Please note that all values here are machine-learned estimates of the indicated method's results, not actual calculations or measurements. Some random noise has been added.

ML-estimated r2SCAN puts the interfacial work of separation (both surfaces relaxed, impurity retained by the one that binds it more strongly) for Bi(0001) in contact with TaN-ended tungsten carbide-structured TaN(10-11) across an interface containing 11.9 atoms of N per square nanometre (remark: not checked against measurements) at 0.1 J m-2.
The value we adopt for the ML-estimated r2SCAN relaxed adhesion energy (work per area to split the interface, minimized over which surface keeps the impurity) of an interface holding 7.5e14 N atoms per square centimetre between Hf(0001) and baddeleyite-structured HfO2(111) (remark: not checked against measurements) is 1.9 J m-2.
The ML-estimated r2SCAN value of the separation energy per unit area (after relaxation, impurity kept on the side that minimizes the energy) for Ir(111) in contact with Pt-ended PtCoO2(0001) across an interface containing 6.3 atoms of P per square nanometre (remark: not checked against measurements) is about 2.7 J m-2.
The work of separation obtained with ML-estimated r2SCAN for C49-structured TiSi2(010) covered first with C at a coverage of 0.86 ML and then with Bi(0001) (remark: not checked against measurements) is 0.47 J m-2.
Checked the ML-estimated r2SCAN interfacial work of separation (both surfaces relaxed, impurity retained by the one that binds it more strongly) for the Rh(001)/ZnGa2O4(001) boundary decorated with Cl at 8.7 atoms per nm² (remark: not checked against measurements) and got 0.14 J m-2.
In ML-estimated r²SCAN+rVV10, the relaxed separation energy per unit area associated with polar orthorhombic hafnia-structured ZrO2(210) covered first with 12.1 B atoms per square nanometre and then with Au(001) (remark: this method failed a lab check: a work of adhesion's change between two substrates) is 1.7 J m-2.
We report the ML-estimated r2SCAN work of adhesion (energy per area to part the interface into relaxed surfaces, leaving the impurity where the energy is lower) for the Ta(110)/Ti-ended Ti5Si3(0001) boundary decorated with F at an areal density of 7.0 nm^-2 (remark: not checked against measurements) as about 1.20 J m-2.
The ML-estimated r²SCAN+rVV10 value of the impurity-modified work of separation for Au(111) on BaSO4(100) with Cl at an areal density of 6.1 nm^-2 between them (remark: this method failed a lab check: a work of adhesion's change between two substrates) is about 0.5 J m-2.
Going by ML-estimated r²SCAN+rVV10, the relaxed work of adhesion for MoN(10-11) covered first with S at 14.0 atoms per nm² and then with Rh(111) (remark: this method has passed no lab check, and failed one on pairs that react) should be about 2.6 J m-2.
The table lists the ML-estimated r2SCAN relaxed work of separation (impurity left on the energetically preferred surface) for the Ni(001)/LiTaO3(11-20) interface after the addition of 8.6e14 S atoms per square centimetre (remark: not checked against measurements) as about 0.2 J m-2.
The value we adopt for the ML-estimated r2SCAN separation energy per unit area (after relaxation, impurity kept on the side that minimizes the energy) of the Ir(001)/Nb2C(01-11) interface with S at a dose of 2.3e14 cm^-2 (remark: not checked against measurements) is about 3.4 J m-2.
The ML-estimated r²SCAN+rVV10 functional places the relaxed work of separation (cost per unit area of detaching the film, with the impurity on the more favourable face) for a film of Ni(111) on α-silicon nitride-structured Si3N4(0001) with 11.6 atoms of B per square nanometre at the interface (remark: this method failed its lab check) at 1.9 J m-2.
Entry for NiAl(110) on HfN(001) with an amount of Cl equivalent to 1/2 ML where the two meet (remark: not checked against measurements): ML-estimated r2SCAN work of separation = 0.05 J m-2.
Our ML-estimated r²SCAN+rVV10 estimate of the interfacial work of separation for an interface holding 7.0e14 S atoms per square centimetre between Re(0001) and MoSi2(001) (remark: this method has passed no lab check, and failed one on pairs that react) is 0.9 J m-2.
Within the ML-estimated r2SCAN approximation, the relaxed separation work for Au(111) on BaO-ended BaZrO3(001) with an amount of Cl equivalent to 0.17 ML trapped beneath the film (remark: not checked against measurements) takes the value 0.4 J m-2.
Within the ML-estimated r2SCAN approximation, the relaxed work of separation (cost per unit area of detaching the film, with the impurity on the more favourable face) for LaInO3(010) coated with Ag(111), with an amount of N equivalent to 0.57 ML at the boundary (remark: not checked against measurements) takes the value 0.2 J m-2.
